Rough figures, taken from calculations and perturbed at random

[approximate HSE06] fluorite calcium difluoride, (O_F–Y_Ca) defect complex (remark: the host may rearrange around O_F–Y_Ca(+2); the host may rearrange around O_F(+1)): complex binding energy (energy cost of separating the pair) for O_F^+1 + Y_Ca^+1 ⇌ (O_F-Y_Ca)^+2 = 0.13 eV
[approximate HSE06] rhombohedral yttrium oxide fluoride, vacancy-mediated Si diffusion on the Y sublattice, q=-2: energy barrier for migration within the (0 0 1) plane = 2.76 eV
[approximate r²SCAN] corundum aluminium oxide, interstitial Si diffusion, q=+4 (remark: r2SCAN's barrier changed by +0.51 eV from the smaller supercell to the larger, so it may not be converged in the cell's size): 3D migration barrier = 2.84 eV
[approximate HSE06] ordered Hf0.5Zr0.5O2 in Pc, #7, (Ga_Hf–Y_Zr) defect complex, compositionally ordered alloy (remark: the host may rearrange around Ga_Hf–Y_Zr(+1)): trap level E_t − E_v (+1/0) = 0.19 eV